Crystal  Space group  Functional  Estimated E_onset − E_g [eV]
BaTe2S5  P2/m, no. 10  ML-r2SCAN+rVV10 shifted to the HSE06 gap  0.187
ScNb3P6O24  R3, no. 146  ML-r2SCAN+U shifted to the HSE06 gap  0.047
C4H10I2N6O4Zn  P2_1/c, no. 14  ML-r2SCAN+rVV10 shifted to the HSE06 gap  0.085
Li3SbSe4  P-62m, no. 189  ML-r2SCAN shifted to the HSE06 gap  0.447
MoSnSr2O6  P2_1/c, no. 14  ML-r2SCAN shifted to the HSE06 gap  0.199
Y2CaSe4  P321, no. 150  ML-r2SCAN shifted to the HSE06 gap  0.614
BaIrTaS6  P312  ML-r2SCAN shifted to the HSE06 gap  0.099
Gd2Hf2O7  Fd-3m  ML-r2SCAN+U shifted to the HSE06 gap  0.516
Bi2Y2SrBa3As12  Cc, no. 9  ML-r2SCAN+rVV10 shifted to the HSE06 gap  0.275
ZnCa5Cl12  C2/m, no. 12  ML-r2SCAN+rVV10 shifted to the HSE06 gap  0.206
PdMgBaO3  C2/m, no. 12  ML-r2SCAN shifted to the HSE06 gap  0.762
UTlRb2Cl6  P-1, no. 2  ML-r2SCAN+U shifted to the HSE06 gap  0.081
KRb3FeC6O12  C2/c, no. 15  ML-r2SCAN+U shifted to the HSE06 gap  0.453
C26H20N2B4In4  P-1, no. 2  ML-r2SCAN+rVV10 shifted to the HSE06 gap  0.090
Zn4TiSeO5  P4/mmm, no. 123  ML-r2SCAN+rVV10 shifted to the HSE06 gap  0.973
NaSb2RhO8  C2/m, no. 12  ML-r2SCAN shifted to the HSE06 gap  0.087
BeSr2CaS4  Cmcm, no. 63  ML-r2SCAN+rVV10 shifted to the HSE06 gap  0.725
ZnBaS6  P-1, no. 2  ML-r2SCAN+rVV10 shifted to the HSE06 gap  0.227
I13H9NO2  P21  ML-r2SCAN+rVV10 shifted to the HSE06 gap  0.140
Fr7CsRb4Sb2As2  P-1  ML-r2SCAN+rVV10 shifted to the HSE06 gap  0.408
AlAgF5  Immm, no. 71  ML-r2SCAN shifted to the HSE06 gap  0.148
PuSr2Na3O6  C2/m, no. 12  ML-r2SCAN+U shifted to the HSE06 gap  0.167
K2Mg3Te4  Cm  ML-r2SCAN+rVV10 shifted to the HSE06 gap  0.174
TcKCsF6  P-31c, no. 163  ML-r2SCAN shifted to the HSE06 gap  1.223